Approximate values from a learned model for materials that may not exist (not first-principles results)

[ML-r2SCAN] Mg2Ru5B4 (Pbam), neutral B vacancy defect (v(B)), B-rich: formation energy = 2.1 eV
[ML-HSE06] non-crystalline Ga–Ge–As–Te–S (8 at.% Ga, 15 at.% Ge, 12 at.% As, 30 at.% Te and 35 at.% S) (remark: a learned potential made the glass): estimated gap without tail states = 1.8 eV